Predictions of a model fitted to DFT for materials that may not exist.

Q: What does ML-r²SCAN give for Li2Ga3SbO8 (R-3m)?
A: The mean linear CTE at 300 K is 10 ppm/°C.

Q: What does ML-HSE give for the K3NaO(NO2)2 (011) surface (Immm) (from the bulk band edges)?
A: The ionization potential is 3.6 eV.